## C$_{13}$H$_{11}$BrO$_{2}$ (space group No. 4)
ML-r2SCAN+rVV10 results
shear modulus: 5.1 GPa

## GaAs$_{0.0625}$P$_{0.9375}$–In$_{0.125}$Al$_{0.75}$Ga$_{0.125}$P$_{0.8125}$Sb$_{0.1875}$ heterointerface on GaAs(001)
ML-HSE06 + spin-orbit coupling results
remark: this method failed a lab check
hole barrier from the first layer into the second: 0.14 eV

## Tl (0001) on a SiC (11$\bar{2}$0) (4H type) substrate
ML-r2SCAN+rVV10 results
remark: this method failed a lab check
work of separation: 1.23 J/m²

## intermetallic LaFeAl$_{9}$ (space group No. 194)
ML-r2SCAN results
remark: without LO-TO splitting
highest zone-center phonon: 409 cm-1

## a-As$_{50}$Si$_{17}$S$_{33}$
ML-r2SCAN with HSE06's shift results
remark: a learned potential made the glass; this method failed a lab check
predicted Tauc gap: 1.52 eV

## Rb14Zr7WS25 (space group P21/c)
ML-r2SCAN results
formation energy: -1.61 eV/atom

## Li$_{2}$Ga$_{2}$SeS$_{3}$ (space group No. 5)
ML-r2SCAN+rVV10 results
predicted band gap: 3.24 eV

## MgIn$_{2}$SnAs$_{4}$ (magnesium indium tin arsenide) (space group No. 121)
ML-r2SCAN+rVV10 results
remark: without LO-TO splitting
highest zone-center phonon: 294 cm-1